Machine-learning estimates for known or invented materials

Ag2CdGeO4 (Cm) by ML-r2SCAN+rVV10 and r2SCAN -> maximum squared thickness-shear coupling factor 16.2 %